Properties predicted by machine learning for known or invented materials (not first-principles results).

ML-r2SCAN meta-GGA predicts that Ca2Y2O5 (P21/m) has a polaron-renormalised hole mass of 5.0 m_0.

ML-r2SCAN meta-GGA gives tetragonal ordered In0.25Al0.75P (#88) a polaron-renormalised hole mass of 0.75 m_0.